Machine-learning estimates, not calculations

Interstitial nickel neighboring a nitrogen-for-arsenic substitution in zinc-blende GaAs was studied in estimated HSE06 (remark: shallow levels aren't counted), where its (+1/0) charge transition level above the VBM equals 0.09 eV. Within ML-estimated HSE06, As on Si's site next to O on Si's site in diamond cubic Si (space group Fd-3m) is found to have a binding energy of the complex (n-type limit, EF = Ec, isolated defects minus complex) of 1.76 eV.